# Machine-learning estimates for possibly hypothetical materials (not simulated directly)

crystal & functional & interfacial energy γ [J m⁻²] \\
\hline
AuSb$_{2}$ on top of ZnO(0001) & ML-r2SCAN & 1.11 \\
Hf$_{2}$Pd on top of O-terminated diamond(110) & ML-r2SCAN & -4.38 \\
NbCr$_{2}$ on top of InAs(100) & ML-r2SCAN & 0.55 \\
ErSi on top of InAlP$_{2}$(110) & ML-r2SCAN & -0.33 \\